# Surrogate-model predictions

Task: estimate the ML-r2SCAN+U result for orthorhombic AlCdInO4 [Imma, #74] (at 300 K).
Answer: lattice thermal conductivity without isotope scattering 11.2 W/m·K

Q: What does ML-DFT-r2SCAN give for Al2TeO6 [P212121] (at 300 K)?
A: The lattice thermal conductivity without isotope scattering is 15.4 W/m·K.

Task: estimate the ML-r2SCAN+U result for orthorhombic AgCl3Ni [Pnma, #62] (at 300 K).
Answer: lattice thermal conductivity without isotope scattering 0.97 W/m·K

Task: estimate the ML-DFT-r2SCAN result for LuY3V4O16 [C222] (at 300 K).
Answer: lattice thermal conductivity without isotope scattering 6.2 W/m·K

Q: What does ML-r2SCAN+rVV10 give for rhombohedral NaPrTe2 [R-3m, #166] (temperature: 300)?
A: The isotopically pure average lattice thermal conductivity at 300 K (r2SCAN, BTE) is 2.32 W/m·K.

Task: estimate the ML-DFT-r2SCAN result for rhombohedral O6SmY3 [R-3, #148] (at 300 K).
Answer: lattice thermal conductivity without isotope scattering 9.9 W/m·K

Task: estimate the ML-r2SCAN+rVV10 result for RbAuGeSe3 [C2/m] (temperature: 300).
Answer: isotopically pure average lattice thermal conductivity at 300 K (r2SCAN, BTE) 0.59 W/m·K

Task: estimate the ML-DFT-r2SCAN result for triclinic AsCdS4Sc3 [P1, #1].
Answer: isotopically pure average lattice thermal conductivity at 300 K (r2SCAN, BTE) 3.4 W/m·K

Q: What does ML-DFT-r2SCAN give for tetragonal lanthanum fluoride selenide (LaSeF) [P4/nmm, #129] (at 300 K)?
A: The lattice thermal conductivity without isotope scattering is 4.6 W/m·K.

Task: estimate the ML-r2SCAN+rVV10 result for monoclinic CuLiSc2Se2Te2 [C2, #5].
Answer: isotopically pure average lattice thermal conductivity at 300 K (r2SCAN, BTE) 3.21 W/m·K

Q: What does ML-r2SCAN+rVV10 give for rhombohedral AlCdNSe [R3m, #160] (at 300 K)?
A: The lattice thermal conductivity without isotope scattering is 16.3 W/m·K.

Task: estimate the ML-DFT-r2SCAN result for orthorhombic Cd2MgSe3 [Imm2, #44].
Answer: isotopically pure average lattice thermal conductivity at 300 K (r2SCAN, BTE) 5.7 W/m·K

Task: estimate the ML-DFT-r2SCAN result for Na3CaAlSiO8 [Pn-3m] (at 300 K).
Answer: lattice thermal conductivity without isotope scattering 3.14 W/m·K

Q: What does ML-DFT-r2SCAN give for monoclinic NbO8Sc2Ta [P2/c, #13] (at 300 K)?
A: The lattice thermal conductivity without isotope scattering is 6.5 W/m·K.

Task: estimate the ML-r2SCAN+rVV10 result for rhombohedral Ca2Na2SiTe [R-3m, #166] (at 300 K).
Answer: lattice thermal conductivity without isotope scattering 1.97 W/m·K

Task: estimate the ML-DFT-r2SCAN result for tetragonal HfLu3MoO10Sn [P42/mnm, #136] (at 300 K).
Answer: lattice thermal conductivity without isotope scattering 7.5 W/m·K

Q: What does ML-r2SCAN+U give for monoclinic B2Ba2CoO6 [C2/m, #12] (at 300 K)?
A: The lattice thermal conductivity without isotope scattering is 2.91 W/m·K.

Q: What does ML-DFT-r2SCAN give for orthorhombic Ga2O8SbTa [Cmmm, #65] (at 300 K)?
A: The lattice thermal conductivity without isotope scattering is 13.3 W/m·K.

Task: estimate the ML-r2SCAN+rVV10 result for monoclinic Al3N5Ra3 [C2/c, #15].
Answer: isotopically pure average lattice thermal conductivity at 300 K (r2SCAN, BTE) 2.20 W/m·K

Task: estimate the ML-r2SCAN+rVV10 result for orthorhombic Ag2BaS2 [Aem2, #39] (temperature: 300).
Answer: isotopically pure average lattice thermal conductivity at 300 K (r2SCAN, BTE) 0.60 W/m·K

Task: estimate the ML-r2SCAN+rVV10 result for tetragonal AuIn3P2Te2 [P-4m2, #115].
Answer: isotopically pure average lattice thermal conductivity at 300 K (r2SCAN, BTE) 1.06 W/m·K

Task: estimate the ML-DFT-r2SCAN result for trigonal Bi2O11TiV2Zn [P-3m1, #164] (at 300 K).
Answer: lattice thermal conductivity without isotope scattering 1.47 W/m·K

Q: What does ML-DFT-r2SCAN give for NaGa2(N3)N2 [Cmc21] (temperature: 300)?
A: The isotopically pure average lattice thermal conductivity at 300 K (r2SCAN, BTE) is 4.5 W/m·K.

Q: What does ML-DFT-r2SCAN give for tetragonal As2CuGa3Se2 [P-4m2, #115] (at 300 K)?
A: The lattice thermal conductivity without isotope scattering is 10.9 W/m·K.

Q: What does ML-r2SCAN+rVV10 give for cubic Mg7Sb2Sn2 [Fd-3m, #227] (temperature: 300)?
A: The isotopically pure average lattice thermal conductivity at 300 K (r2SCAN, BTE) is 1.70 W/m·K.

Task: estimate the ML-DFT-r2SCAN result for trigonal silver niobate (AgNbO3) [P3, #143] (at 300 K).
Answer: lattice thermal conductivity without isotope scattering 1.73 W/m·K

Task: estimate the ML-DFT-r2SCAN result for trigonal Ba2NiO4Sn [P3121, #152] (at 300 K).
Answer: lattice thermal conductivity without isotope scattering 1.61 W/m·K

Task: estimate the ML-r2SCAN+rVV10 result for monoclinic K4La4S9Se3Zn4 [P21, #4] (temperature: 300).
Answer: isotopically pure average lattice thermal conductivity at 300 K (r2SCAN, BTE) 0.95 W/m·K

Q: What does ML-r2SCAN+rVV10 give for monoclinic Cd3STe2 [Cc, #9] (temperature: 300)?
A: The isotopically pure average lattice thermal conductivity at 300 K (r2SCAN, BTE) is 3.3 W/m·K.

Task: estimate the ML-r2SCAN+rVV10 result for triclinic CuMnNaS2SnTe2 [P-1, #2] (at 300 K).
Answer: lattice thermal conductivity without isotope scattering 0.84 W/m·K

Task: estimate the ML-DFT-r2SCAN result for cubic OSTi [P213, #198].
Answer: isotopically pure average lattice thermal conductivity at 300 K (r2SCAN, BTE) 8.7 W/m·K

Task: estimate the ML-DFT-r2SCAN result for orthorhombic Be6O31Sr9Ti6Zr2 [P222, #16] (at 300 K).
Answer: lattice thermal conductivity without isotope scattering 2.82 W/m·K